# Neural-network predictions for known or invented materials

ML-r2SCAN+rVV10 with HSE06 band edges run on loellingite FeAs2 (010)/apatite Ca5P3O12F (11-20) junction finished: valence offset (film less substrate) = 2.52 eV
ML-r2SCAN+rVV10 with HSE06 band edges run on R-3m Ba3V2O8(0001) on P21/c LaTaO4(100) finished: valence offset (film less substrate) = -0.16 eV
ML-r2SCAN+rVV10 with HSE06 band edges run on tetragonal AlInP2 (001) [zincblende (100)]/cubic KBr (100) junction finished: valence offset (film less substrate) = 2.30 eV
ML-r2SCAN+rVV10 with HSE06 band edges run on trigonal Te (10-10)/orthorhombic ScAlN2 (010) [wurtzite (10-10)] junction finished: valence offset (film less substrate) = 1.54 eV
ML-r2SCAN+rVV10 with HSE06 band edges run on rhombohedral NaYS2 (0001)/orthorhombic LaScO3 (001) junction finished: valence offset (film less substrate) = 1.20 eV
ML-r2SCAN+rVV10 with HSE06 band edges run on I-42d CuInSe2(101) on 6H SiC(10-10) finished: valence offset (film less substrate) = 0.89 eV
ML-r2SCAN+rVV10 with HSE06 band edges run on orthorhombic SrHfO3 (010)/orthorhombic Na3AgO2 (110) junction finished: valence offset (film less substrate) = -1.72 eV
ML-r2SCAN+rVV10 with HSE06 band edges run on tetragonal SnO2 (100)/cubic Rb2TeCl6 (100) junction, coincidence cell 2 finished: valence offset (film less substrate) = -1.83 eV
ML-r2SCAN+rVV10 with HSE06 band edges run on cubic CaS (100)/hexagonal ScAl3C3 (10-12) junction, coincidence cell 2 finished: valence offset (film less substrate) = -2.03 eV
ML-r2SCAN+rVV10 with HSE06 band edges run on P-3m1 Mg3Nb6O11(11-20) on Fm-3m Na2Te(111) finished: valence offset (film less substrate) = 1.51 eV
ML-r2SCAN+rVV10 with HSE06 band edges run on cubic AlP (110)/orthorhombic BaNb2O6 (001) junction, coincidence cell 2 finished: valence offset (film less substrate) = 2.91 eV
ML-r2SCAN+rVV10 with HSE06 band edges run on cubic TiPtGe (110)/rhombohedral MgCN2 (01-12) junction finished: valence offset (film less substrate) = 2.55 eV